Calculated results with some random noise added

compound	space group	case	theory	association energy (EF = Ev + Eg/2, positive = bound) [eV]
monoclinic hafnium oxide	No. 14	zirconium dopant on a hafnium site neighboring lithium at an interstitial site	approximate HSE06 hybrid DFT	-0.09